Learned estimates of DFT results for known or invented materials (not calculations)

Formula & Space group & Method & V-number \\
\hline
Cd(SAg)$_2$ & Cm & ML-r2SCAN shifted to the HSE06 gap & 9.3 \\
Ba$_2$OF$_2$ & P$\bar{3}$m1 & ML-r2SCAN shifted to the HSE06 gap & 43.5 \\
La$_2$WO$_4$(TeO$_3$)$_2$ & C2/c & ML-r2SCAN shifted to the HSE06 gap & 30.0 \\
Li$_6$MgTl$_2$C$_8$SeO$_8$ & P$\bar{1}$ & ML-r2SCAN+rVV10 shifted to the HSE06 gap & 12.6 \\